At the ML-r2SCAN meta-GGA level, MgPt5 (C2/m, #12) shows a resistivity times mean free path along worst axis of 14.9 ×10⁻¹⁶ Ω m².

At the ML-r2SCAN meta-GGA level, Rh2PtSb4 (Fdd2, #43) shows a resistivity times mean free path along worst axis of 34.8 ×10⁻¹⁶ Ω m².

According to ML-r2SCAN meta-GGA, Ca3Cu7Mg4 (P2_1/c, #14) has a resistivity times mean free path along worst axis of 18.8 ×10⁻¹⁶ Ω m².

According to ML-r2SCAN meta-GGA, Y2NiAs8 (P4/mmm) has a resistivity times mean free path along worst axis of 29.9 ×10⁻¹⁶ Ω m².

According to ML-r2SCAN meta-GGA, Zr3Ru2Sn3 (P-62m, #189) has a resistivity times mean free path along worst axis of 31.8 ×10⁻¹⁶ Ω m².

At the ML-r2SCAN meta-GGA level, ZnTi2Mo3 (Pmn21) shows a resistivity times mean free path along worst axis of 18.2 ×10⁻¹⁶ Ω m².

At the ML-r2SCAN meta-GGA level, BaLaAg3 (Cmcm, #63) shows a resistivity times mean free path along worst axis of 31.9 ×10⁻¹⁶ Ω m².

According to ML-r2SCAN meta-GGA, Ca2Pt3Sn (Fmmm) has a resistivity times mean free path along worst axis of 31.2 ×10⁻¹⁶ Ω m².